# Approximate values from a learned model for possibly hypothetical materials

compound & symmetry & method & transverse sound velocity [km/s] \\
\hline
Ta3Pd4P2 & C2/m & ML-r2SCAN & 2.33 \\
ZnAlPSe & P3m1 & ML-r2SCAN+rVV10 & 3.19 \\
Sc9CoIn2 & P4/mmm & ML-r2SCAN & 3.00 \\
Pt2Th3NaN2 & I4mm, No. 107 & ML-r2SCAN & 1.79 \\
V9Sb3S28Br3F & P4_2/mnm, No. 136 & ML-r2SCAN & 2.03 \\
MoSr2As2 & Immm, No. 71 & ML-r2SCAN+rVV10 & 2.45 \\
B3Sr4Ga2 & C2/m & ML-r2SCAN & 2.36 \\
MgTm2BaO5 & Pnma, No. 62 & ML-r2SCAN+U & 3.15 \\
Ga2CrTi5Sb3 & R3m, No. 160 & ML-r2SCAN & 2.98 \\
NiCo28Zr7Y9Ge31 & P4/mmm, No. 123 & ML-r2SCAN & 3.32 \\
Pt4Ni8Co3 & P-1, No. 2 & ML-r2SCAN & 2.62 \\
Bi4P3S & Cmmm & ML-r2SCAN & 1.73 \\
UPaC2 & R-3m, No. 166 & ML-r2SCAN & 2.56 \\
Ga4InHoBa5 & P-43m, No. 215 & ML-r2SCAN & 1.71 \\
CrScCu2O4 & P-3m1, No. 164 & ML-r2SCAN+U & 3.29 \\
Rh4Co12GaY5 & P-3m1, No. 164 & ML-r2SCAN & 2.19 \\
Ta2AgPdSr & P4/nmm, No. 129 & ML-r2SCAN & 1.86 \\
InY & Pnma, No. 62 & ML-r2SCAN & 2.40 \\
Y3Sr5Te4Se6 & Imm2, No. 44 & ML-r2SCAN+rVV10 & 2.26 \\
NbAg2Sr3 & P6_3/mmc, No. 194 & ML-r2SCAN & 1.66 \\
RhRu3Zr4 & Pmmm, No. 47 & ML-r2SCAN & 2.74 \\
Pr6Mn23CrRh3 & Fm-3m & ML-r2SCAN & 2.57 \\
W2Pd2Mo4Co13V5 & C2/m, No. 12 & ML-r2SCAN & 3.22 \\
RhIr8Zn6Mn & I4/mmm, No. 139 & ML-r2SCAN & 2.50 \\